Estimates, from a fitted model

The ML-estimated atomic volume of AmBr2 (space group P21/c) is close to 30 Å³. The ML-estimated heat of formation of ThGd₅ is close to -0.06 eV per atom.